# Properties predicted by machine learning for known or invented materials (not simulated directly)

Task: estimate the ML-DFT-r2SCAN result for the Rh-Ta-Ga compound Rh2TaGa (I4/mmm, tetragonal).
Answer: elastic modulus c13 187 GPa

Task: estimate the ML-DFT-r2SCAN result for the barium scandium oxide Ba3ScO4 (I4/mmm, tetragonal).
Answer: elastic modulus c13 48 GPa

Task: estimate the ML-DFT-r2SCAN result for YSc5Au6 (Immm).
Answer: elastic modulus c13 86 GPa

Q: What does ML-r2SCAN+U give for NaSc(HPO3)2 (I-42d)?
A: The elastic modulus c13 is 32 GPa.

Task: estimate the ML-DFT-r2SCAN result for the Ir-Cu-Bi compound Ir5CuBi6 (Immm, orthorhombic).
Answer: elastic modulus c13 101 GPa

Q: What does ML-DFT-r2SCAN give for Y4GeTe3 (R-3m)?
A: The elastic modulus c13 is 45 GPa.

Task: estimate the ML-DFT-r2SCAN result for the Ti-Mg compound Ti2Mg13 (P-1, triclinic).
Answer: elastic modulus c13 21 GPa

Task: estimate the ML-DFT-r2SCAN result for La4ZnSeS2 (P2/m, monoclinic).
Answer: elastic modulus c13 55 GPa

Task: estimate the ML-DFT-r2SCAN result for the calcium manganese hafnium nitride CaMnHf2N4 (Cmcm, orthorhombic).
Answer: elastic modulus c13 89 GPa

Task: estimate the ML-DFT-r2SCAN result for the Al-Ni-Ag-Mo compound Al35Ni3Ag7Mo (Cmm2, orthorhombic).
Answer: elastic modulus c13 68 GPa

Task: estimate the ML-DFT-r2SCAN result for the titanium niobium gallium carbide TiNbGaC (P63mc, hexagonal).
Answer: elastic modulus c13 107 GPa

Task: estimate the ML-r2SCAN+rVV10 result for the strontium tin antimonide Sr5Sn2Sb6 (Pbam, orthorhombic).
Answer: elastic modulus c13 21 GPa

Q: What does ML-DFT-r2SCAN give for Sr4La2Zr7Ga8Pt9 (R3m)?
A: The elastic modulus c13 is 71 GPa.

Q: What does ML-r2SCAN+U give for K6Ni5Mo8P4O42 (P-1)?
A: The elastic modulus c13 is 36 GPa.

Task: estimate the ML-r2SCAN+rVV10 result for Gd3NSe3 (Fdd2, orthorhombic).
Answer: elastic modulus c13 40 GPa

Q: What does ML-DFT-r2SCAN give for the Y-Ir-Cu-Ga compound Y2Ir3CuGa4 (P-4m2, tetragonal)?
A: The elastic modulus c13 is 133 GPa.